Surrogate-model predictions

Within ML-estimated HSE06, the nearest-neighbour configuration of S occupying one C site and H at a site normally held by C in 4H-SiC is found to have a reaction energy gain for H_C(-2) + S_C(+1) → H_C–S_C(-1) of 2.18 eV. Within estimated HSE, In on Si's site next to vanadium (V, which isn't a vacancy) on Ge's site in zinc-blende SiGe (space group F-43m) (an ordered alloy) (remark: shallow levels aren't counted) is found to have a (0/2-) transition level above the valence band of 0.96 eV. Within surrogate HSE06, a nearest-neighbor pair of an extra, interstitial lithium atom and a F_O substitution in α-quartz SiO2 is found to have a defect-pair binding energy for F_O(-1) + Li_i(+1) → F_O–Li_i(0) of 1.76 eV. A nearest-neighbor pair of interstitial Cl and substitutional Al on the Si sublattice in diamond cubic Si (space group Fd-3m) was studied in ML-estimated HSE06, where its binding energy (positive if they attract) (between neutral defects) equals 2.07 eV. Within ML-estimated HSE06, the Cu-on-B substitution with the O-on-N substitution as its nearest neighbour in cubic BN is found to have a complex binding energy, Cu_B(0) + O_N(+1) → Cu_B–O_N(+1) of 1.24 eV. The P_N-Y_Al complex in wurtzite AlN (space group P63mc) was studied in surrogate HSE06 (remark: shallow levels aren't counted), where its transition level for +3/+2 relative to the VBM equals 0.5 eV. Within surrogate r2SCAN, substitutional Ca on the B sublattice diffusing with a B vacancy, q = -4 in zinc-blende BAs is found to have a long-range migration barrier of 3.78 eV. Within ML-estimated HSE06, a complex of P occupying one O site and I on the O sublattice at nearest-neighbour separation in monoclinic ZrO2 (space group P21/c) is found to have an energy released by the reaction I_O(+1) + P_O(+3) → I_O–P_O(+4) of 0.61 eV.